K2ZrI6 (Fm-3m, #225) by ML-r2SCAN+rVV10 => formation energy -1.37 eV per atom
CuCoAlF6 (P-31c, #163) by ML-r2SCAN+U => bulk modulus B_0 70 GPa
Zn4TeO7 (F-43m) by ML-r²SCAN => G-modulus 35.9 GPa
crystalline Sc3Zr/a-Al2O3 stack, interfacial oxygen 4.5 nm⁻² by ML-r²SCAN (remark: a learned potential made the glass; this method failed a lab check) => metal gate effective work function 3.28 eV
amorphous Al20.3Ta14.1O65.6 by ML-r²SCAN (remark: a learned potential made the glass) => static dielectric constant 11.9
Zr2TiV3Mo6 (Pmm2, #25) by ML-r2SCAN+rVV10 => bulk modulus B_0 196 GPa
Mn2ZnO5 (Pnma, #62) by ML-r²SCAN => G-modulus 63 GPa
NaMgScWN4 (Pc) by ML-r²SCAN => low-frequency dielectric constant 11.1